To the reader: each result here is what a machine-learned model estimates the named functional would give, not a calculation or measurement. Some random noise has been added.

According to ML-estimated HSE06, the defect-pair binding energy for the Zn monovacancy directly beside a single Zr atom replacing In in InGaZnO4 (remark: all defects neutral) equals about 2.5 eV.
At the ML-estimated r2SCAN level, the best-site segregation energy for the B-on-Si substitution at the plane of contact between Ti and Si(110) (remark: an idealized interface) is -1.1 eV.
Applied to Sn(100)/MoO2(100) (tugarinovite structure) with a sheet density of 4.6e14 B atoms per cm² between film and substrate (remark: this method has passed no lab check, and failed one on pairs that react), ML-estimated r2SCAN+rVV10 gives the relaxed work of separation as 1.1 J/m².
If you need the impurity-modified work of separation for RuAl(110) bonded to Re-ended rhenium diboride-type ReB2(0001) with a sheet density of 1.2e15 Cr atoms per cm² in between (remark: this method has passed no lab check, and failed one on pairs that react), ML-estimated r2SCAN+rVV10 gives 4.65 J/m2.
The ML-estimated r2SCAN+rVV10 value of the work of separation (relaxed, with the impurity staying on whichever surface gives the lower energy) for Rh(111) in contact with rutile-type TiO2(110) across an interface containing S at 7.8 atoms per nm² (remark: this method failed a lab check: a work of adhesion's change between two substrates) is about 0.2 J/m².
The predicted neutral-state binding energy for a single Ta interstitial and the Hf interstitial in adjacent positions in the SiGe (F-43m) lattice, using ML-estimated HSE06, is about 1.1 eV.
ML-estimated r2SCAN predicts the interface segregation energy for substitutional Te on the Si site placed at the Al-on-Si(001) interface (remark: an idealized interface) to be -1.9 eV.
System: the N_Si substitutional defect sitting between the amorphous Tm0.7Al0.3O0.91N0.39 film and the SiGe3(001) surface (remark: an idealized interface; a learned potential made the glass); functional: ML-estimated r2SCAN; segregation energy (best interface site versus semiconductor bulk, negative values favour pile-up): -2.3 eV.
The predicted segregation energy (minimum dopant energy over interface sites minus its energy within the semiconductor) for LaPt2 on Ge(111) with Si on the Ge sublattice at the interface (remark: an idealized interface), using ML-estimated r2SCAN, is -0.60 eV.
Estimated neutral complex binding energy for α-Al2O3 with a single Li atom replacing Al sitting right next to Co at an interstitial site (ML-estimated HSE06): 8.3 eV.
ML-estimated r2SCAN predicts the best-site segregation energy (interface minus semiconductor interior) for the Bi_Si substitutional defect at the interface of Si(001) with an overlayer of amorphous Al2Ti2O7 (remark: an idealized interface; a learned potential made the glass) to be about -0.37 eV.
Using ML-estimated r2SCAN, we find that the relaxed separation work for corundum-type In2O3(0001) coated with Ru(0001), with 6.4 N atoms per square nanometre at the boundary (remark: not checked against measurements) is 0.4 J/m2.
For the Ta_i defect held at a complex of one vacancy and three C on adjoining lattice sites in Ge (Fd-3m) (remark: all defects neutral), we find the ML-estimated HSE06 stepwise interstitial binding energy to be 6.36 eV.
System: the N_F substitutional defect next to one Pt atom in an interstitial position in CaF2; functional: ML-estimated HSE06; pairing energy (isolated neutral defects minus neutral pair, positive if bound): about 6.59 eV.
In ML-estimated r2SCAN, the segregation energy (negative when the best interface site is more stable than a site inside the semiconductor) associated with an interface between TaC and SiGe(110) containing substitutional Zn on the Si site (remark: an idealized interface) is about -0.7 eV.
In the ML-estimated HSE06 description of substitutional Mg on the W site and substitutional S on the Se site on neighbouring sites in monolayer WSe2, the binding energy (cost of moving the two defects far apart, all species neutral) is 0.36 eV.
Our ML-estimated HSE06 estimate of the binding energy (cost of moving the two defects far apart, all species neutral) for LaAlO3 in which a vacancy on the La sublattice has captured an interstitial vanadium atom is 8.90 eV.
